According to ML-r²SCAN with HSE06 band edges, Zn at the In position (ZnIn) in hexagonal InAlO3 (P63/mmc, No. 194) (growth conditions giving the lowest defect formation energy) (remark: further charges may be stable) has a formation energy with the Fermi level at midgap of 0.98 eV. According to ML-r2SCAN, orthorhombic Zr6OMo2 (Pnnm, No. 58) has a B0 of 132 GPa.